Surrogate-model predictions

Fm-3m Cu(100) on Pm-3m YAg(111) was studied in estimated r2SCAN+rVV10, where its interfacial work of separation equals 2.65 J m-2.
hexagonal Nb2GaC(0001) covered by hexagonal Co(10-10) was studied in estimated r2SCAN+rVV10, where its interfacial work of separation equals 4.77 J m-2.
Os(0001) on Ti2N(101) (anti-rutile structure) was studied in estimated r2SCAN+rVV10 (remark: this method has passed no lab check, and failed one on pairs that react), where its interfacial work of separation equals 4.03 J m-2.
rhombohedral NaTmS2(0001) covered by cubic NiSi2(111) was studied in estimated r2SCAN+rVV10 (remark: this method failed a lab check: work of separation), where its interfacial work of separation equals 0.67 J m-2.
P63/mmc ScTe(10-10) on Cmcm Pd3Te2(110) was studied in estimated r2SCAN+rVV10, where its interfacial work of separation equals 1.07 J m-2.
cubic Ba3SnO(110) covered by tetragonal Pd4S(100) was studied in estimated r2SCAN+rVV10, where its interfacial work of separation equals 1.88 J m-2.
Within estimated r2SCAN+rVV10, trigonal IrGe4(10-11) covered by cubic DyH2(111) is found to have an interfacial work of separation of 1.93 J m-2.
Within estimated r2SCAN+rVV10, the interface between Sb(0001) and LaInO3(010) (remark: this method failed a lab check: a work of adhesion's change between two substrates) is found to have an interfacial work of separation of 1.16 J m-2.
Within estimated r2SCAN+rVV10, Pbam Pb3O4(110) on R-3m Th3N4(0001) is found to have an interfacial work of separation of 1.07 J m-2.
Within estimated r2SCAN+rVV10, cubic SrSe(100) covered by orthorhombic RuSb2(110) is found to have an interfacial work of separation of 0.38 J m-2.
Fm-3m Co2FeSi(100) on Pm-3m RbCaF3(100) was studied in estimated r2SCAN+rVV10 (remark: this method failed a lab check: work of separation), where its interfacial work of separation equals 0.91 J m-2.
Pm-3m BaMoO3(100) on P4mm BaTiO3(100) was studied in estimated r2SCAN+rVV10 (remark: this method failed a lab check: work of separation), where its interfacial work of separation equals 2.95 J m-2.
cubic V3Sb(111) covered by cubic Fe(100) was studied in estimated r2SCAN+rVV10, where its interfacial work of separation equals 4.51 J m-2.
tetragonal Pd4S(110) covered by orthorhombic Pd3S(001) was studied in estimated r2SCAN+rVV10, where its interfacial work of separation equals 2.99 J m-2.
Pm-3m KMgF3(100) on P21/c As2S3(010) was studied in estimated r2SCAN+rVV10, where its interfacial work of separation equals 0.24 J m-2.
Within estimated r2SCAN+rVV10, hexagonal LaSeF(10-12) covered by cubic TbTe(100) (remark: this method failed a lab check: work of separation) is found to have an interfacial work of separation of 0.91 J m-2.
Within estimated r2SCAN+rVV10, monoclinic HfTe3(001) covered by cubic LaB6(111) is found to have an interfacial work of separation of 0.66 J m-2.
cubic HoRh(111) covered by cubic Fe(111) was studied in estimated r2SCAN+rVV10, where its interfacial work of separation equals 3.7 J m-2.
Within estimated r2SCAN+rVV10, rhombohedral SmSI(0001) covered by hexagonal ThIr5(0001) (remark: this method failed a lab check: work of separation) is found to have an interfacial work of separation of 1.01 J m-2.
Within estimated r2SCAN+rVV10, cubic Cu15Si4(100) covered by hexagonal Ru(0001) is found to have an interfacial work of separation of 3.85 J m-2.
tetragonal ZnGeP2(100) covered by orthorhombic Pd7Se4(010) was studied in estimated r2SCAN+rVV10 (remark: this method failed a lab check: work of separation), where its interfacial work of separation equals 1.74 J m-2.
orthorhombic KO(110) covered by cubic ZnSe(110) was studied in estimated r2SCAN+rVV10, where its interfacial work of separation equals 0.44 J m-2.
Within estimated r2SCAN+rVV10, orthorhombic Sr2Ta2O7(010) covered by cubic SrF2(110) is found to have an interfacial work of separation of 1.42 J m-2.
Within estimated r2SCAN+rVV10, tetragonal CaWO4(001) covered by trigonal SrSb2O6(10-12) is found to have an interfacial work of separation of 1 J m-2.
Within estimated r2SCAN+rVV10, Pm-3m RuAl(110) on Fm-3m BaF2(110) (remark: this method failed a lab check: work of separation) is found to have an interfacial work of separation of 0.67 J m-2.
trigonal PtTe2(0001) covered by orthorhombic NiGe(101) was studied in estimated r2SCAN+rVV10, where its interfacial work of separation equals 1.35 J m-2.
Within estimated r2SCAN+rVV10, orthorhombic Cd2GeAs4(100) covered by hexagonal La(0001) (remark: this method failed a lab check: work of separation) is found to have an interfacial work of separation of 2.1 J m-2.
Within estimated r2SCAN+rVV10, tetragonal RbN3(001) covered by cubic PbTe(100) is found to have an interfacial work of separation of 0.35 J m-2.
Within estimated r2SCAN+rVV10, cubic ScNi2(100) covered by tetragonal TaAs(103) is found to have an interfacial work of separation of 2.94 J m-2.
Within estimated r2SCAN+rVV10, cubic RbAu(110) covered by cubic ThRh3(110) (remark: this method failed a lab check: work of separation) is found to have an interfacial work of separation of 1.7 J m-2.
I41/amd NbBO4(100) on R-3m LiRhO2(0001) was studied in estimated r2SCAN+rVV10, where its interfacial work of separation equals 1.16 J m-2.
hexagonal WN(10-10) covered by rhombohedral PdCoO2(0001) was studied in estimated r2SCAN+rVV10, where its interfacial work of separation equals 3.46 J m-2.